ML estimates for real and hypothetical materials.

Calculations on C26Cd22P6S8 (P-1) with ML-r2SCAN+rVV10 yield an estimated band gap of 0.00 eV.
With ML-r2SCAN+U, we obtain for Cu7Al2O10 (P-1) an estimated band gap of 1.32 eV.